# Neural-network predictions

With ML-r²SCAN+rVV10, we obtain for amorphous Fe78Ta22 oxide (remark: a learned potential made the glass) a formation energy of -2.35 eV/atom.
With ML-r²SCAN+rVV10, we obtain for amorphous Ge25S41Te34 (remark: a learned potential made the glass) a formation energy of -0.13 eV/atom.
Calculations on amorphous H-C-Si (33 at.% C and 26 at.% Si, balance H, mass density 1.864 g cm⁻³) with ML-r²SCAN+rVV10 (remark: a learned potential made the glass) yield a formation energy of 0.00 eV/atom.
With ML-r²SCAN+rVV10, we obtain for amorphous Ge0.13Sb0.09Te0.23Se0.55 (remark: a learned potential made the glass) a formation energy of -0.07 eV/atom.
Calculations on amorphous In0.14Se0.72S0.14 with ML-r²SCAN+rVV10 (remark: a learned potential made the glass) yield a formation energy of -0.12 eV/atom.
With ML-r²SCAN+rVV10, we obtain for amorphous Zr0.22Si0.51H0.27 (mass density 2.258 g cm⁻³) (remark: a learned potential made the glass) a formation energy of -0.12 eV/atom.
Calculations on amorphous Zr0.44Ti0.41Si0.15O2 with ML-r²SCAN+rVV10 (remark: a learned potential made the glass) yield a formation energy of -3.40 eV/atom.
Calculations on amorphous Si44Ni36P20 oxide with ML-r²SCAN+rVV10 (remark: a learned potential made the glass) yield a formation energy of -2.53 eV/atom.
With ML-r²SCAN+rVV10, we obtain for amorphous La0.45Hf0.4Ti0.15O1.78 (remark: a learned potential made the glass) a formation energy of -3.72 eV/atom.
Calculations on amorphous B0.1C0.79N0.11 (mass density 3.048 g cm⁻³) with ML-r²SCAN+rVV10 (remark: a learned potential made the glass) yield a formation energy of 0.42 eV/atom.
With ML-r²SCAN, we obtain for amorphous Zn0.53Pd0.19Ti0.07N0.21 (remark: a learned potential made the glass) a formation energy of -0.24 eV/atom.
Calculations on amorphous tantalum aluminum oxynitride (Al/(Ta+Al) = 0.07, N/(N+O) = 0.16) with ML-r²SCAN+rVV10 (remark: a learned potential made the glass) yield a formation energy of -2.76 eV/atom.
Calculations on amorphous Sb56P14Se12S18 with ML-r²SCAN+rVV10 (remark: a learned potential made the glass) yield a formation energy of -0.01 eV/atom.
With ML-r²SCAN+rVV10, we obtain for amorphous Ta0.5Mg0.28Zr0.22O1.97 (remark: a learned potential made the glass) a formation energy of -3.18 eV/atom.
Calculations on amorphous Hf59La24Ti17 oxide with ML-r²SCAN+rVV10 (remark: a learned potential made the glass) yield a formation energy of -3.70 eV/atom.
Calculations on amorphous Fe74P17Hf9 with ML-r²SCAN (remark: a learned potential made the glass) yield a formation energy of -0.16 eV/atom.
With ML-r²SCAN+rVV10, we obtain for amorphous Nb0.57Lu0.43O2.07 (remark: a learned potential made the glass) a formation energy of -3.23 eV/atom.
Calculations on amorphous Si–B (46 at.% Si and 54 at.% B, mass density 2.437 g cm⁻³) with ML-r²SCAN+rVV10 (remark: a learned potential made the glass) yield a formation energy of 0.29 eV/atom.
Calculations on glassy (HfO2)0.802(La2O3)0.108(Ta2O5)0.09 with ML-r²SCAN+rVV10 (remark: a learned potential made the glass) yield a formation energy of -3.66 eV/atom.
Calculations on amorphous Ta0.36B0.64 with ML-r²SCAN (remark: a learned potential made the glass) yield a formation energy of -0.41 eV/atom.
Calculations on amorphous As67Ge17Te16 with ML-r²SCAN+rVV10 (remark: a learned potential made the glass) yield a formation energy of 0.11 eV/atom.
Calculations on amorphous B55Al45 oxynitride with 15% N with ML-r²SCAN+rVV10 (remark: a learned potential made the glass) yield a formation energy of -2.53 eV/atom.
Calculations on amorphous Co0.82Fe0.07B0.11 with ML-r²SCAN (remark: a learned potential made the glass) yield a formation energy of 0.07 eV/atom.
With ML-r²SCAN, we obtain for amorphous Ni0.83B0.1P0.07 (remark: a learned potential made the glass) a formation energy of -0.08 eV/atom.
Calculations on amorphous Sb0.41Te0.13S0.46 with ML-r²SCAN+rVV10 (remark: a learned potential made the glass) yield a formation energy of -0.14 eV/atom.
Calculations on amorphous Sb0.22Te0.46Se0.32 with ML-r²SCAN+rVV10 (remark: a learned potential made the glass) yield a formation energy of -0.01 eV/atom.
With ML-r²SCAN+rVV10, we obtain for amorphous Si10Te52S38 (remark: a learned potential made the glass) a formation energy of -0.11 eV/atom.
Calculations on amorphous Ni0.82Mo0.1B0.08 with ML-r²SCAN (remark: a learned potential made the glass) yield a formation energy of 0.07 eV/atom.
With ML-r²SCAN+rVV10, we obtain for amorphous Sb17Se61S22 (remark: a learned potential made the glass) a formation energy of 0.00 eV/atom.
Calculations on amorphous Fe0.47Ti0.22Mo0.22Al0.09 with ML-r²SCAN (remark: a learned potential made the glass) yield a formation energy of 0.09 eV/atom.
Calculations on amorphous Zr47Hf26Si14La13 oxide with ML-r²SCAN+rVV10 (remark: a learned potential made the glass) yield a formation energy of -3.61 eV/atom.
Calculations on amorphous Sb34Sn27Mg20Zn19 oxide with ML-r²SCAN+rVV10 (remark: a learned potential made the glass) yield a formation energy of -1.87 eV/atom.